Formula  Symmetry  Theory  Bulk modulus B [GPa]
AgZn₂AlTe₄  I4̄2m, tetragonal  ML-DFT (r2SCAN)  49.0
GaGe₂Si  I4̄2d, tetragonal  ML-DFT-PBEsol  67